{"compound": "spinel magnesium scandium sulfide", "system": "calculated at 300 K", "method": "ML-DFT-r2SCAN", "monoisotopic lattice thermal conductivity [W/mK]": 10}
{"compound": "Ag₂Cd(GeO₃)₂", "space_group": "R3̄", "method": "ML-DFT-r2SCAN", "predicted electronic band gap [eV]": 0.9}